- rhombohedral Pd$_{6}$Au$_{3}$In (R$\bar{3}$m): ML-r2SCAN meta-GGA K$_{0}$ 164 GPa
- orthorhombic BiB (Cmcm): ML-GGA-PBEsol K$_{0}$ 43 GPa
- S2Zr2Au (I4/mmm): ML-r2SCAN meta-GGA K$_{0}$ 123 GPa
- cubic ZrTi$_{4}$Ge$_{6}$Ru$_{3}$C (Pm$\bar{3}$m): ML-r2SCAN meta-GGA K$_{0}$ 175 GPa